Estimates from a network trained on simulations

formula	symmetry	functional	bulk modulus K [GPa]
La<sub>5</sub>BaTe<sub>6</sub>	C2/m	ML-r²SCAN+rVV10	55
RbBaLuSeO6	F-43m	ML-r2SCAN	149
Cu2Ga2Al	Pmmn	ML-r2SCAN	109
CuKCsPO<sub>4</sub>	P2<sub>1</sub>2<sub>1</sub>2<sub>1</sub>	ML-r2SCAN	31
Fe<sub>2</sub>Mg<sub>2</sub>O<sub>7</sub>	P2<sub>1</sub>2<sub>1</sub>2<sub>1</sub>	ML-r2SCAN	150
La2WNb3	R-3m	ML-r2SCAN	96
Pd<sub>2</sub>SnBa	I-42d	ML-r²SCAN+rVV10	62
V<sub>3</sub>Ta<sub>2</sub>C<sub>4</sub>	C2/m	ML-LDA	287